# Neural-network predictions for real and hypothetical materials (not first-principles results)

[ML-hybrid DFT (HSE06)] Si4Bi4Te2Se2O17 (C2/m, #12): estimated energy gap = 3.12 eV
[ML-r2SCAN on a learned potential's paths] Ir2Si (I4/mmm, #139), Ir hopping between interstitial positions, path: the easiest: Em = 1.06 eV
[ML-DFT (r2SCAN)] ErPt4B (P4_132, #213) (remark: 4f levels left out): estimated energy gap = 0.00 eV
[ML-DFT (r2SCAN)] (Pb,Ta)Ox-inserted amorphous SiO2/HfO2 (inserted cations: 75% Pb, 25% Ta) (remark: a learned potential made the glass; this method failed a lab check; the HfO2 is largely crystalline): shift in threshold voltage = -0.729 V
[ML-r2SCAN+rVV10] a-(In2O3)0.258(SnO2)0.428(HfO2)0.239(ZnO)0.075 (remark: a learned potential made the glass): elastic modulus (E) = 121 GPa
[ML-DFT (r2SCAN)] (Mg,Eu)Ox-inserted amorphous SiO2/HfO2 (inserted cations: 75% Mg, 25% Eu) (remark: a learned potential made the glass; this method failed a lab check; the HfO2 is largely crystalline): shift in threshold voltage = -0.367 V
[ML-r2SCAN+rVV10 with HSE06 band edges] cubic LuIr2 (110)/tetragonal Cu2HgGeS4 (110) interface (remark: this method failed a lab check): Schottky barrier to the conduction band = 0.34 eV
[ML-r2SCAN+rVV10] K2HgSiTe4 (I-42m, #121): average electron effective mass = 0.31 m0
[ML-hybrid DFT (HSE06)] Ge28H30MnN4O8 (P-1, #2): estimated energy gap = 2.05 eV
[ML-r2SCAN with HSE06 band edges] AuSi7O16 (C2, #5), Si-site vacancy (remark: further charges may be stable): (0/1-) acceptor level above the valence band = 1.42 eV
[ML-DFT (r2SCAN)] YGaTeO6 (P-31c): mean κ_lat at room temperature with no phonon–isotope scattering (r2SCAN phonon BTE) = 10.5 W m-1 K-1
[ML-r2SCAN+rVV10] cubic CaSe (100) with a tetragonal RuO2 (110) overlayer (remark: this method failed a lab check): work of separation per unit area = 0.88 J m-2